Machine-learning estimates, not calculations

## wurtzite AlN [P6_3mc], gallium-phosphorus pair (Ga_Al–P_N)
estimated HSE06 results
E_b (positive means attraction) for (Ga_Al–P_N)^0 formed from Ga_Al^0 + P_N^0: 0.18 eV

## bixbyite Sc2O3, vacancy-lithium pair (V_Sc–Li_i)
ML-HSE06 results
E_b (positive means attraction) for (V_Sc–Li_i)^+ formed from V_Sc^0 + Li_i^+: 1.49 eV

## zinc-blende ZnSe, fluorine-chlorine pair (F_Se–Cl_i)
estimated HSE06 results
E_b (positive means attraction) for E_F = E_v + E_g/2: 1.26 eV

## 3C-SiC [F-43m], aluminum-chlorine pair (Al_Si–Cl_C)
surrogate HSE06 results
E_b (positive means attraction) for neutral pair from neutral constituents: 3.36 eV

## θ-Al2O3 [C2/m], As on O's site next to interstitial C
surrogate HSE06 results
E_b (positive means attraction) for (As_O–C_i)^+ formed from As_O^0 + C_i^+: 1.94 eV

## bixbyite In2O3 [Ia-3], sulfur-tungsten pair (S_O–W_In)
ML-HSE06 results
E_b (positive means attraction) for Fermi level at the host's own trapped hole's level: -4.16 eV

## zinc-blende Si0.5Ge0.5, nitrogen-copper pair (N_Si–Cu_i), an ordered alloy
ML-predicted HSE06 results
E_b (positive means attraction) for (N_Si–Cu_i)^0 formed from N_Si^- + Cu_i^+: 1.28 eV

## diamond-cubic Ge [Fd-3m], beryllium substitutional adjacent to vanadium at an interstitial site
estimated HSE06 results
E_b (positive means attraction) for n-type limit, E_F = E_c: 0.86 eV

## zinc-blende GaAs, hafnium-carbon pair (Hf_Ga–C_i)
ML-HSE06 results
E_b (positive means attraction) for E_F = E_v + E_g/2: 0.42 eV

## wurtzite GaN [P63mc], As on Ga's site next to Ca on Ga's site
ML-estimated HSE06 results
E_b (positive means attraction) for (As_Ga–Ca_Ga)^+ formed from As_Ga^2+ + Ca_Ga^-: 1.21 eV

## monoclinic HfO2 [P2_1/c], niobium-copper pair (Nb_Hf–Cu_i)
surrogate HSE06 results
E_b (positive means attraction) for neutral pair from neutral constituents: 1.23 eV

## c-Si, phosphorus-nickel pair (P_Si–Ni_i)
estimated HSE06 results
E_b (positive means attraction) for (P_Si–Ni_i)^+ formed from P_Si^+ + Ni_i^0: -0.08 eV

## wurtzite ZnO [P6_3mc], zirconium-lithium pair (Zr_Zn–Li_i)
ML-estimated HSE06 results
E_b (positive means attraction) for (Zr_Zn–Li_i)^3+ formed from Zr_Zn^2+ + Li_i^+: -0.95 eV

## InGaZnO4 [P2/m], arsenic-fluorine pair (As_Zn–F_i), an ordered alloy
surrogate HSE06 results
E_b (positive means attraction) for (As_Zn–F_i)^0 formed from As_Zn^+ + F_i^-: 0.67 eV

## ZB InP, gallium-lithium pair (Ga_In–Li_In)
surrogate HSE06 results
E_b (positive means attraction) for p-type limit, E_F = E_v: 0.1 eV

## cubic CeO2, chromium-oxygen pair (Cr_i–O_i)
ML-predicted HSE06 results
E_b (positive means attraction) for (Cr_i–O_i)^2- formed from Cr_i^0 + O_i^2-: 0.53 eV

## rutile GeO2, aluminum-silicon pair (Al_Ge–Si_Ge)
ML-predicted HSE06 results
E_b (positive means attraction) for (Al_Ge–Si_Ge)^- formed from Al_Ge^- + Si_Ge^0: 0 eV

## tetragonal rutile SnO2, barium-vacancy pair (Ba_Sn–V_Sn)
ML-HSE06 results
E_b (positive means attraction) for (Ba_Sn–V_Sn)^2+ formed from Ba_Sn^2+ + V_Sn^0: 3.53 eV

## beta-Ga2O3 [C2/m], Re on Ga's site next to Te on O's site
surrogate HSE06 results
E_b (positive means attraction) for n-type limit, E_F = E_c: 0.35 eV

## beta-Si3N4 [P6_3/m], beryllium-manganese pair (Be_i–Mn_i)
ML-HSE06 results
E_b (positive means attraction) for (Be_i–Mn_i)^2- formed from Be_i^- + Mn_i^-: 1.29 eV

## tungstenite (WS2) [P6_3/mmc], selenium-oxygen pair (Se_S–O_i)
estimated HSE06 results
E_b (positive means attraction) for (Se_S–O_i)^2- formed from Se_S^0 + O_i^2-: -0.04 eV

## ordered Hf0.5Zr0.5O2 [Pc], rhenium-titanium pair (Re_Zr–Ti_Zr), an ordered alloy
ML-estimated HSE06 results
E_b (positive means attraction) for (Re_Zr–Ti_Zr)^5- formed from Re_Zr^3- + Ti_Zr^2-: -0.6 eV

## ZnTe [F-43m], Hf on Zn's site next to Ti on Zn's site
surrogate HSE06 results
E_b (positive means attraction) for E_F = E_v + E_g/2: 0.23 eV

## monoclinic ZrO2, beryllium-hafnium pair (Be_Zr–Hf_Zr)
ML-estimated HSE06 results
E_b (positive means attraction) for (Be_Zr–Hf_Zr)^0 formed from Be_Zr^0 + Hf_Zr^0: 0.09 eV